ML-r²SCAN gives an isolated Au solute atom in La (lanthanum metal) (P6$_{3}$/mmc) a heat of solution from its element of -1.01 eV.
ML-r²SCAN+rVV10 with HSE06 band edges predicts that the interface between Pt$_{3}$Sn(111) and HfGeO$_{4}$(112) has an electron barrier of 3.31 eV.
ML-r²SCAN predicts that Ag1 K2 P1 S4 (C2/m) has a formation energy of -0.88 eV/atom.
ML-r²SCAN and r²SCAN+rVV10 predicts that Ba6 Fe6 S2 Se6 Te1 (C2/m) has a static dielectric constant of 14.6.
ML-HSE06 predicts that Ca(BF4)Br (C2/m) has a predicted band gap of 5.96 eV.
ML-r²SCAN and HSE06 predicts that Au1 K3 O2 (C2/c) has a static dielectric constant of 7.4.
ML-r²SCAN+rVV10 gives Br2 Po2 Sr3 (P1) a formation energy of -1.98 eV/atom.
ML-r²SCAN predicts that O5 Ra1 Y2 Zn1 (I4/mcm) has a mean electron effective mass of 0.68 m_e.
ML-r²SCAN+rVV10 gives amorphous Te$_{0.32}$Sb$_{0.28}$Hf$_{0.26}$As$_{0.14}$ (remark: a learned potential made the glass) a formation energy of -0.39 eV/atom.
ML-r²SCAN+rVV10 with HSE06 band edges predicts that a film of Ba$_{4}$Sb$_{2}$O(101) on Ta$_{2}$O$_{5}$(100) has a valence offset (film less substrate) of 4.27 eV.
ML-r²SCAN predicts that Cl3 Li9 S1 Se2 (Pnma) has a mean electron effective mass of 0.47 m_e.
ML-r²SCAN+rVV10 gives Fr2 Mg1 Te2 (Ibam) a predicted band gap of 2.51 eV.
ML-r²SCAN+rVV10 with HSE06 band edges predicts that As on S's site in Cd9Co2Hg3S15 (P-3m1) (in the growth that favours it most) (remark: further charges may be stable) has a formation energy with Fermi level in mid gap of 1.57 eV.
ML-r²SCAN gives amorphous Si$_{0.5}$Y$_{0.45}$La$_{0.05}$O$_{1.75}$ (remark: a learned potential made the glass) a static dielectric constant of 11.1.
ML-r²SCAN with HSE06 band edges gives the interface between VRh$_{3}$ and 3C-SiC(100) (remark: this method failed a lab check) an electron barrier of 0.75 eV.
ML-r²SCAN predicts that ordered Zn$_{0.5}$Hg$_{0.5}$Ga$_{2}$S$_{2}$ (010) (Pbca) has a surface energy of 0.37 J/m2.
ML-HSE06+SOC predicts that the interface of GaSb$_{0.625}$As$_{0.375}$ with Si (substrate: AlAs$_{0.625}$Sb$_{0.375}$(001)) (remark: this method failed a lab check) has a hole barrier from the first layer into the second of 0.45 eV.
ML-r²SCAN gives amorphous Co$_{0.78}$B$_{0.13}$Zr$_{0.09}$ (remark: a learned potential made the glass) a formation energy of 0.00 eV/atom.
ML-HSE06 gives Ag1 Bi1 Ca1 F6 (P3) an electronic permittivity of 2.86.
ML-HSE06 gives TlAsO2 (Pbcm) a predicted band gap of 3.32 eV.
ML-r²SCAN+rVV10 gives Tl2HfCl4F2 (C2/m) a formation energy of -2.31 eV/atom.
ML-r²SCAN gives Ca1 Ge2 Pb1 S4 (Pm) a bulk modulus of 38.4 GPa.
an ML model of a learned potential predicts that amorphous Si$_{0.39}$Ti$_{0.22}$Al$_{0.22}$Mg$_{0.17}$O$_{1.72}$ has a density of 2.80 g/cm³.
ML-r²SCAN predicts that O1 Pr1 Sb1 Zn1 (P4/nmm) (300 K) has an isotopically pure lattice thermal conductivity of 3.6 W/(m K).
ML-r²SCAN+rVV10 predicts that amorphous Si$_{0.67}$B$_{0.27}$Ta$_{0.06}$O$_{1.9}$ (remark: a learned potential made the glass) has a formation energy of -2.88 eV/atom.
ML-HSE06+SOC predicts that the interface of In$_{0.8125}$Al$_{0.1875}$As$_{0.4375}$Sb$_{0.5625}$ with Al$_{0.1875}$In$_{0.8125}$As (substrate: GaSb(001)) (remark: this method failed a lab check) has an electron barrier from the first layer into the second of -0.31 eV.
ML-r²SCAN+rVV10 with HSE06 band edges gives the interface between Re(0001) and CaTiO$_{3}$(100) an electron barrier of 0.17 eV.
ML-r²SCAN+rVV10 gives B3 Cr1 S6 Se1 Tl2 (P$\bar{1}$) a formation energy of -0.59 eV/atom.
ML-r²SCAN+rVV10 with HSE06 band edges predicts that a film of AlTaO$_{4}$(010) on hexagonal Si$_{3}$N$_{4}$(10$\bar{1}$0) has a valence offset (film less substrate) of -2.28 eV.
ML-RPBE gives As2 Ba1 Ni2 (10$\bar{1}$) (C2/c) an adsorption energy of S by RPBE of -0.89 eV.
ML-r²SCAN+rVV10 gives Cs2CdGeSe4 (Pca21) a hole mass of 2.06 m_e.
ML-r²SCAN predicts that BiGaO3 (R-3c) (at 300 K) has an isotopically pure lattice thermal conductivity of 2.87 W/(m K).